Crystal, Space group, Method, Result
tetragonal MgCaIr2N2, "P-4m2, no. 115", ML-DFT-r2SCAN, real part ε1 of the complex permittivity for 633 nm light -4.8
triclinic Ni2Bi2O5, "P1, no. 1", ML-r²SCAN+U, net spin moment 0.001 Bohr magnetons per atom